# Output of a DFT surrogate (not first-principles results)

SrPtTeO6 (P-1), temperature: 300 K by ML-DFT (r2SCAN) -> v_median of heat-carrying phonons 2.57 km/s
Ru(0001)/BaO-ended cubic perovskite-type BaTiO3(001) by ML-r2SCAN+rVV10 -> interlayer distance at the interface 3.41 Å
non-crystalline Zn0.42Hf0.25In0.21Ge0.12O1.48 by ML-r2SCAN+rVV10 (remark: a learned potential made the glass) -> average cation CN 5.07
La4CrFeBMoO12 (P-1) by ML-r2SCAN+U -> energy offset ΔE to the next same-spin valence band 0.160 eV